# Approximate values from a learned model for known or invented materials (not first-principles results)

When Fr4Na2Ac2RuBrCl18 (space group #225) is calculated with ML-r²SCAN+rVV10, the Poisson's coefficient ν is 0.30.
When tungsten manganese selenide (WMn3Se8) (space group #187) is calculated with ML-r²SCAN+rVV10, the Poisson's coefficient ν is 0.26.
We ran ML-r2SCAN on scandium tin sulfide (Sc2SnS4) (space group #63) and found that its Poisson's coefficient ν is 0.27.
When CrV3N4 (space group P4/mmm) is calculated with ML-r2SCAN, the Poisson's coefficient ν is 0.21.
When TaNbV2Ni2O12 (space group #12) is calculated with ML-r2SCAN, the Poisson's coefficient ν is 0.31.
We ran ML-r²SCAN+rVV10 on Fr2Cs3Th3In3Cl20 (space group #163) and found that its Poisson's coefficient ν is 0.33.
We ran ML-r2SCAN on CrPd6In (space group P4/mmm) and found that its Poisson's coefficient ν is 0.36.
When intermetallic LiMnWGa (space group #216) is calculated with ML-r2SCAN, the Poisson's coefficient ν is 0.27.